Output of a DFT surrogate for known or invented materials (not first-principles results)

When the NiAl (110)/Li<sub>3</sub>PO<sub>4</sub> (110) interface is calculated with ML-r²SCAN+rVV10 (remark: this method failed a lab check), the work of separation is 0.49 J/m².
We ran ML-r²SCAN+rVV10 on melt-quenched amorphous Ta–Zr–Si–Al–O (10.1 at.% Ta, 10.4 at.% Zr, 7.1 at.% Si, 4.9 at.% Al and 67.5 at.% O) (remark: a learned potential made the glass) and found that its density is 5.28 g/cm³.